Machine-learning estimates, not calculations

ML-r²SCAN+rVV10 gives a film of bct In(001) on rhombohedral CsICl2(12-32) (remark: this method failed a lab check: work of separation) a separation work of 0.7 J/m2.

ML-r²SCAN+rVV10 predicts that a film of hexagonal YSi2(10-10) on orthorhombic PdSi(011) has a separation work of 1.8 J/m2.

ML-r²SCAN+rVV10 gives I-4 Ni3P(110) on Pnnm PtGe2(010) a separation work of 2.3 J/m2.

ML-r²SCAN+rVV10 gives a film of hexagonal CuAlO2(10-10) on monoclinic HgCdO2(11-1) a separation work of 0.8 J/m2.

ML-r²SCAN+rVV10 gives a film of orthorhombic ZrGe2(010) on hexagonal Re(0001) a separation work of 4 J/m2.

ML-r²SCAN+rVV10 gives a film of bcc Cr(100) on rhombohedral Bi2Te3(0001) (remark: this method failed a lab check: work of separation) a separation work of 1.6 J/m2.

ML-r²SCAN+rVV10 predicts that a film of hexagonal HfB2(11-20) on δ-TaNi3(010) has a separation work of 5.2 J/m2.

ML-r²SCAN+rVV10 gives a film of γ-Ni(110) on tetragonal K2HgO2(001) (remark: this method failed a lab check: work of separation) a separation work of 0.4 J/m2.

ML-r²SCAN+rVV10 predicts that a film of tetragonal W2B(211) on tetragonal PbClF(001) (remark: this method failed a lab check: work of separation) has a separation work of 0.9 J/m2.

ML-r²SCAN+rVV10 predicts that a film of orthorhombic FeAl6(001) on β-Co(100) has a separation work of 4.5 J/m2.

ML-r²SCAN+rVV10 predicts that a film of cubic CaTe(100) on rhombohedral NaRhO2(10-14) has a separation work of 0.8 J/m2.

ML-r²SCAN+rVV10 gives a film of cubic Nb3Ge(100) on cubic LiCl(100) (remark: this method failed a lab check: work of separation) a separation work of 0.6 J/m2.

ML-r²SCAN+rVV10 gives R-3c LaCuO3(01-12) on Pa-3 PtAs2(100) (remark: this method failed a lab check: work of separation) a separation work of 2.2 J/m2.

ML-r²SCAN+rVV10 predicts that P213 PdGa(110) on Pa-3 MgTe2(110) (remark: this method failed a lab check: work of separation) has a separation work of 1.5 J/m2.

ML-r²SCAN+rVV10 gives the Pb(111)–Ta2Si(112) (CuAl2 structure) interface (remark: this method has passed no lab check, and failed one on pairs that react) an ideal work of separation (W_sep) of 2 J/m2.

ML-r²SCAN+rVV10 predicts that R-3c LaCuO3(10-14) on Pm-3m PrHg(110) has a separation work of 4.5 J/m2.

ML-r²SCAN+rVV10 gives a film of t-ZrO2(100) on cubic Ag2MoO4(110) a separation work of 1.4 J/m2.

ML-r²SCAN+rVV10 gives Fm-3m ZrC(100) on Cmcm La3TaO7(110) (remark: this method failed a lab check: work of separation) a separation work of 1.2 J/m2.

ML-r²SCAN+rVV10 gives a film of cubic LaRu2(100) on cubic GaN(110) (remark: this method failed a lab check: work of separation) a separation work of 2.5 J/m2.

ML-r²SCAN+rVV10 gives a film of rock-salt NiO(100) on tetragonal PbClF(001) a separation work of 0.5 J/m2.

ML-r²SCAN+rVV10 gives a film of Cu3Au-type HfIr3(110) on cubic Ca3SnO(110) (remark: this method failed a lab check: work of separation) a separation work of 2.6 J/m2.

ML-r²SCAN+rVV10 predicts that Fm-3m Pt(110) on P63/mmc Ti3Al(0001) has a separation work of 5.8 J/m2.

ML-r²SCAN+rVV10 gives a film of face-centered cubic Al(100) on hexagonal Pt2Si3(10-10) a separation work of 1.8 J/m2.

ML-r²SCAN+rVV10 gives a film of face-centered cubic Al(110) on monoclinic Y2Si2O7(110) (remark: this method failed a lab check: work of separation) a separation work of 0.9 J/m2.

ML-r²SCAN+rVV10 gives Pm-3m CoAl(110) on Fm-3m Li2Te(111) (remark: this method failed a lab check: work of separation) a separation work of 0.8 J/m2.

ML-r²SCAN+rVV10 gives Pm-3m PdCu3(100) on Fd-3m LaNi2(100) a separation work of 3.4 J/m2.

ML-r²SCAN+rVV10 gives Fm-3m Pb(111) on Fm-3m ThN(100) a separation work of 1.3 J/m2.

ML-r²SCAN+rVV10 predicts that Pmmn Cu3Sn(100) on P63/mmc Mg(0001) has a separation work of 1.7 J/m2.

ML-r²SCAN+rVV10 predicts that P6/mmm TaB2(10-11) on P42/ncm AuBr(001) (remark: this method failed a lab check: work of separation) has a separation work of 0.4 J/m2.

ML-r²SCAN+rVV10 gives I4/mmm In(101) on Cmcm CsCuO(110) (remark: this method failed a lab check: work of separation) a separation work of 0.3 J/m2.

ML-r²SCAN+rVV10 predicts that a film of tetragonal CoGa3(001) on tetragonal SmSF(001) (remark: this method failed a lab check: work of separation) has a separation work of 1.3 J/m2.

ML-r²SCAN+rVV10 gives Fm-3m LuS(100) on R-3m NaTmS2(10-14) (remark: this method failed a lab check: work of separation) a separation work of 1 J/m2.